Learned estimates of DFT results for materials that may not exist.

Crystal; Space group; System; Functional; Result
W₂Mg₃O₈; Cmce, #64; for T = 300 K; ML-r2SCAN+U; cutoff frequency for 50% of the phonon heat transport 54.7 cm⁻¹
AlFr₃F₆; Fm-3m, #225; -; ML-r2SCAN+U; calculated density 6.28 g/cm3
BaSr₃Cu₄Sb₈Pd₄; I-4m2, #119; -; ML-r²SCAN; imaginary part of the interband dielectric function at 0.75 eV 29.2
Be₁₂Mn; I4/mmm, #139; -; ML-r²SCAN; maximum spin moment within an atomic sphere 2.75 μB
Ba8Co3Au2; C2/m; -; ML-r²SCAN; predicted electronic band gap Eg with SOC included 0.00 eV
CrSe₂O₆; Cc, #9; -; ML-r2SCAN+U+rVV10; maximum on-site magnetic moment 2.14 μB
GaRh₂Mg₄Si; P-6m2, #187; -; ML-r²SCAN; calculated density 4.87 g/cm3
V₃CaN₈; Cm, #8; -; ML-r²SCAN; maximum on-site magnetic moment 0.68 μB
Pt6Au2Ge; P2/m; -; ML-r²SCAN; lightness (L*) 83.7
Ac₂H₅; I4₁/amd, #141; -; ML-r²SCAN; volume-specific absorption cross-section σ_abs/V of a small sphere in H₂O (400–700 nm) 7.18 μm²/μm³
Cu₃CrV₃TiSb₅; I4₁md, #109; -; ML-r²SCAN; calculated density 7.43 g/cm3
GaKF₆; R-3, #148; -; ML-r2SCAN shifted to the HSE06 gap; predicted blueshift of the absorption onset from the bandgap 0.017 eV
Zn₂CaSr; R3m, #160; -; ML-r²SCAN; imaginary part of the interband dielectric function at 0.5 eV 66
Pu2S5; Cmcm; -; ML-r2SCAN+rVV10; D(EF) 0.388 per eV per atom
KAg2IrBr6; R-3; -; ML-r2SCAN+rVV10; calculated density 5.27 g/cm3
FeWSb₂; C2/m, #12; -; ML-r2SCAN+rVV10; DOS at EF 0.458 per eV per atom
RhNi2; Pnma; -; ML-r²SCAN; reflectance at a wavelength of 633 nm 71.3 %
GaBiNiO₄; Imma, #74; -; ML-r2SCAN+U; electron effective mass along [001] 0.55 m₀
W₁₃Ge₁₂I₂₄S₂₆; P-6, #174; -; ML-HSE06+D3; calculated density 6.01 g/cm3
Y₆AcRa₃SbS₁₅; Pnma, #62; for T = 300 K; ML-r2SCAN+rVV10; cutoff frequency for 90% of the phonon heat transport 119 cm⁻¹
rhombohedral Ga₂O₃ (0001) on a cubic GeTe (111) substrate; -; -; ML-r2SCAN+rVV10; interfacial dipole energy -0.33 eV
Ga₆V₅; P4/mbm, #127; -; ML-r²SCAN; atomic volume 14.7 Å3/atom
In₄As₄Se₃S₉; P6₃/m, #176; for T = 300 K; ML-r2SCAN+rVV10; lattice thermal conductivity κL for 100 nm grains 0.81 W/m·K
Zr₂MgK₂O₆; C2/m, #12; -; ML-r2SCAN+rVV10 shifted to the HSE06 gap; direct-transition absorption onset at α = 1 × 10⁴ cm⁻¹ 6.09 eV